# Output of a DFT surrogate (not calculations)

Compound; Space group; System; Theory; Surface energy [J/m2]
B3 silver(I) bromide(110) surface; -; -; ML-r2SCAN+rVV10; 0.2
MnSi6V2(010) surface; Fmmm; -; ML-r2SCAN; 1.9
MgSe4Zn3(100) surface; P-43m; -; ML-r2SCAN; 0.6
Cu2Sr3(110) surface; P4/mbm; -; ML-r2SCAN+rVV10; 0.6
Hf2In3Mg3(100) surface; P4/mmm; -; ML-r2SCAN; 1.1
HfN4Nb5(11-2) surface; C2/m; -; ML-r2SCAN; 2.0
F4P(010) surface; C2/c; -; ML-r2SCAN+rVV10; 0.1
LiI (lithium iodide); F-43m; (331) facet; ML-r2SCAN+rVV10; 0.3
Ga2Sc(151) surface; Cmmm; -; ML-r2SCAN; 1.2
Ag2Cu4F18Rh3(103) surface; P-4; -; ML-r2SCAN; 0.6
Al4La4O15SrTi(001) surface; Pmma; -; ML-r2SCAN; 1.5
Li4RuH5; I4/m; (112) surface; ML-r2SCAN; 0.6
Cu4Ge2Zn3(0001) surface; R-3m; -; ML-r2SCAN; 0.7
Al6Ba3O16Si2(1-10) surface; P1; -; ML-r2SCAN; 1.3
Cu3Au-type PbPd3(110) surface; -; -; ML-r2SCAN; 1.3
AgAuCl6Pd(110) surface; P42nm; -; ML-r2SCAN; 0.1
O19Y2Zr8(100) surface; P-4m2; -; ML-r2SCAN; 1.3
La2As3S; P21/m; (101) surface; ML-r2SCAN; 0.6
Hg3STe2(110) surface; Cmc21; -; ML-r2SCAN+rVV10; 0.2
Ge3W2; I4/mmm; (105) surface; ML-r2SCAN; 1.5
MoRe(001) surface; P4/nmm; -; ML-r2SCAN; 3.1
MgFeTe2; P-4m2; (001) surface; ML-r2SCAN+rVV10; 0.5
SrTe4Y2(11-1) surface; P1; -; ML-r2SCAN; 0.4
Br8Cs4Fr2I4Mg3(100) surface; Pnma; -; ML-r2SCAN+rVV10; 0.2